trigonal K3LiCa2Br8 in P-3m1, trigonal | ML-r2SCAN+rVV10 | m_h* 3.7 m_e
rhombohedral Ca9Au5(0001) surface in R-3m, rhombohedral | ML-r2SCAN meta-GGA | WF 2.70 eV